Estimated by a model fitted to DFT

## Pt(110) (Fm-3m)/La2O2S(01-11) (P-3m1) stack
estimated r2SCAN+rVV10 results
remark: this method failed a lab check: work of separation
W_sep: 1.9 J/m2

## CaF2(110) (Fm-3m)/RbF(100) (Fm-3m) stack
estimated r2SCAN+rVV10 results
W_sep: 0.5 J/m2

## CdAs2O6(10-10) (P-31m)/ZnSiO3(110) (C2/c) stack
estimated r2SCAN+rVV10 results
W_sep: 0.9 J/m2

## Ta2Se3(10-1) (P21/m)/Nb3Se4(10-10) (P63/m) stack
estimated r2SCAN+rVV10 results
W_sep: 1.5 J/m2

## MgAg(100) (Pm-3m)/HfIr3(110) (Pm-3m) stack
estimated r2SCAN+rVV10 results
W_sep: 3.7 J/m2

## ZrN(100) (Fm-3m)/Cs(110) (Im-3m) stack
estimated r2SCAN+rVV10 results
W_sep: 0.3 J/m2

## Ni3C(01-12) (R-3c)/PtSn(10-10) (P63/mmc) stack
estimated r2SCAN+rVV10 results
W_sep: 3 J/m2

## P4/mmm NbIr(100) on C2/m Ni3Sn4(001)
estimated r2SCAN+rVV10 results
W_sep: 3.8 J/m2

## Ru5Si3(100) (Pbam)/PdHg(101) (P4/mmm) stack
estimated r2SCAN+rVV10 results
W_sep: 2.8 J/m2

## Zr3AlN(021) (Cmcm)/PdCu3(110) (Pm-3m) stack
estimated r2SCAN+rVV10 results
W_sep: 4 J/m2

## Zr9S2(001) (I41/amd)/AuI(001) (P42/ncm) stack
estimated r2SCAN+rVV10 results
remark: this method failed a lab check: work of separation
W_sep: 1.8 J/m2

## YGe(001) (Cmcm)/PrMg(110) (Pm-3m) stack
estimated r2SCAN+rVV10 results
W_sep: 1.6 J/m2

## Pd3Sn(110) (Pm-3m)/AgInS2(110) (I-42d) stack
estimated r2SCAN+rVV10 results
remark: this method failed a lab check: work of separation
W_sep: 1.7 J/m2

## Fm-3m Fe3Al(100) on Pa-3 CuS2(100)
estimated r2SCAN+rVV10 results
W_sep: 4 J/m2

## Rh(111)/YAlO3(001)
estimated r2SCAN+rVV10 results
remark: this method failed a lab check: a work of adhesion's change between two substrates
W_sep: 1.7 J/m2

## CrB4(101) (Pnnm)/SiS2(110) (Ibam) stack
estimated r2SCAN+rVV10 results
remark: this method failed a lab check: work of separation
W_sep: 0.4 J/m2

## Ti3AlC2(0001) (P63/mmc)/Pd13Te3(111) (Fd-3m) stack
estimated r2SCAN+rVV10 results
W_sep: 4.7 J/m2

## Pb(111)/LiNbO3(11−20)
estimated r2SCAN+rVV10 results
remark: this method failed a lab check: a work of adhesion's change between two substrates
W_sep: 0.4 J/m2

## I41/amd Sn(100) on P-62m Pd2Si(11-21)
estimated r2SCAN+rVV10 results
W_sep: 1.7 J/m2

## BaSnO3(100) (Pm-3m)/La2O2Se(01-11) (P-3m1) stack
estimated r2SCAN+rVV10 results
W_sep: 1.5 J/m2

## Ti(0001)/Mo-terminated Mo3Si(110)
estimated r2SCAN+rVV10 results
remark: this method has passed no lab check, and failed one on pairs that react
W_sep: 5.2 J/m2

## Ti3Ge(110) (I-4)/CuAl2(211) (I4/mcm) stack
estimated r2SCAN+rVV10 results
W_sep: 2.9 J/m2

## Ag(111) on GaN(10−10) (wurtzite structure)
estimated r2SCAN+rVV10 results
remark: this method failed its lab check
W_sep: 1.4 J/m2

## PdGe(101) (Pnma)/TaMoN(001) (P4/nmm) stack
estimated r2SCAN+rVV10 results
W_sep: 1.6 J/m2